Learned estimates of DFT results for real and hypothetical materials

The (10-1) surface of CdHfSiO5 (space group C2/c) (from the bulk band edges) was studied in ML-DFT-HSE06, where its E_vac − E_VBM equals 8.38 eV.
Within ML-r²SCAN+rVV10, amorphous La2O3-Ta2O5-Al2O3-SiO2 (molar ratio 34.2:27.9:18:19.8) (remark: a learned potential made the glass) is found to have a tensile modulus of 89 GPa.
amorphous Si31Sc31Se38 was studied in ML-r²SCAN+rVV10 (remark: a learned potential made the glass), where its energy of formation ΔE_f equals -0.96 eV atom⁻¹.
Within ML-DFT-r2SCAN, Cs12PdTi3F28 (space group Immm, no. 71) is found to have a bulk modulus B of 20.8 GPa.
Within ML-DFT-r2SCAN, BaTi6Si4Rh7 (space group P-6c2, no. 188) is found to have a ΔE_f of -0.90 eV atom⁻¹.
PtSc2F8 (space group P-1) was studied in ML-r²SCAN+rVV10, where its bulk modulus B equals 63 GPa.
In0.875Ga0.125As0.4375P0.5625/In0.875Ga0.125As on Al0.125Ga0.875P(001) was studied in ML-HSE06 + spin-orbit coupling (remark: this method failed a lab check), where its valence band offset E_v(In0.875Ga0.125As0.4375P0.5625) − E_v(In0.875Ga0.125As) equals -0.32 eV.
SiBRhSeO7 (space group P1, no. 1) was studied in ML-r²SCAN+U and HSE06, where its static dielectric constant equals 6.45.
Ti2MnSb3 (space group P6_3/mmc, no. 194) was studied in ML-DFT-r2SCAN, where its estimated E_gap equals 0.00 eV.
Within ML-DFT-r2SCAN, the (101) surface of Zr3Zn2 (space group P4/mmm) is found to have a WF of 3.77 eV.
SrAl2SiC (space group Cmcm, no. 63) was studied in ML-DFT-r2SCAN, where its estimated E_gap equals 0.00 eV.
Within ML-r²SCAN+rVV10, amorphous Te53Se44Sb3 (remark: a learned potential made the glass) is found to have a mass per unit volume of 5.26 g/cm^3.
BPt3Zn (space group P4mm) was studied in ML-DFT-r2SCAN, where its bulk modulus B equals 220 GPa.
Within ML-r²SCAN+rVV10, ScAlO3(110) (Pnma) with an AlF3(01-12) (R-3c) overlayer, coincidence cell 3 (remark: this method failed a lab check) is found to have a work of interfacial separation of 1.75 J/m2.
Within ML-r²SCAN+rVV10, the Ru(10-10)/monolayer HfSe2 contact is found to have a work per unit area to rigidly separate the interface of 1.51 J/m2.
Within ML-DFT-r2SCAN, VFe2F8 (space group C2, no. 5) (remark: without LO-TO splitting) is found to have a highest-frequency Γ mode without LO–TO splitting of 605 cm^-1.